AuCo2Y6 (Immm) was studied in ML-r2SCAN, where its volume-specific absorption cross-section σ_abs/V of a small sphere in H₂O (400–700 nm) equals 17 μm²/μm³. Within ML-r2SCAN, Co3TeO8 (P-4m2) is found to have a Debye temperature (Θ_D) of 590 K. Within ML-r2SCAN, TmBiSb2O8 (I-4m2) (calculated at 300 K) is found to have an isochoric heat capacity per unit volume of 2.3 MJ/(m³ K). Hf5ScB5IrRu4 (Pm) was studied in ML-r2SCAN, where its volume per atom equals 13 Å^3/atom. Sr15Ba5Si12C3N (P63/mcm) was studied in ML-r2SCAN, where its density of states at the Fermi energy equals 0.37 per eV per atom. Within ML-r2SCAN+U, Ba7SrCr4Sb4O24 (Fm-3m) is found to have a conduction-band density-of-states effective mass of 0.6 m₀. Within ML-r2SCAN, CaAgPd5 (P4/mmm) is found to have a luminous transmittance of a 10 nm thick film of 30 %. Zr2Ga3Pt2 (C2/m) was studied in ML-r2SCAN, where its reflectivity at 450 nm equals 50 %. Within ML-r2SCAN, LaPtRh (Pm) is found to have a volume-specific absorption cross-section σ_abs/V of a small sphere in H₂O (400–700 nm) of 13 μm²/μm³. the interface between Ga (010) and YAlO3 (010) was studied in ML-r2SCAN+rVV10 (remark: this method failed a lab check), where its contact angle (CA) equals 68 deg. Within ML-r2SCAN, CuSc4O7 (C2/m) is found to have a max. atomic-sphere spin moment m_s of 0.6 μB. Within ML-r2SCAN, TiAlZn (P63/mmc) is found to have a density of states at the Fermi energy of 0.43 per eV per atom.